Machine-learning estimates for possibly hypothetical materials (not simulated directly):

With ML-r2SCAN+rVV10, we obtain for a film of Ca₃VN₃(001) on RbHoS₂(112̄0) (remark: this method failed a lab check) a work of interfacial separation of 1.0 J/m^2.
With ML-r2SCAN+rVV10, we obtain for I-42d AgAlS2(103) on Ia-3 La2O3(110) (remark: this method failed a lab check) a work of interfacial separation of 1.5 J/m^2.
With ML-HSE06, we obtain for CsLiCdGeP4 (I-4) (remark: without LO-TO splitting) a highest Γ-point phonon frequency of 444 1/cm.
Calculations on O vacancy in P12O25 (P21/m) with ML-r2SCAN with HSE06 band edges (remark: further charges may be stable) yield a charge-state transition level (+/0) referenced to the VBM of 1.4 eV.
Calculations on orthorhombic intermetallic MoZn(100) surface (Cmcm) with ML-r2SCAN yield a workfunction of 4.3 eV.
Calculations on a neutral P monovacancy in tetragonal InPS₄ (I4̄) (μ_P at the P-rich limit) with ML-r2SCAN yield a defect formation energy of 3.2 eV.
Calculations on In0.6875Ga0.3125As0.75P0.25/In0.5Al0.5As0.9375Sb0.0625 on GaSb(001) with ML-HSE06 + spin-orbit coupling (remark: this method failed a lab check) yield a conduction band lineup (In₀.₅Al₀.₅As₀.₉₃₇₅Sb₀.₀₆₂₅ measured from In₀.₆₈₇₅Ga₀.₃₁₂₅As₀.₇₅P₀.₂₅) of 0.5 eV.
Calculations on the (0001) surface of C (P6/mmm) with ML-r2SCAN yield a workfunction of 4.3 eV.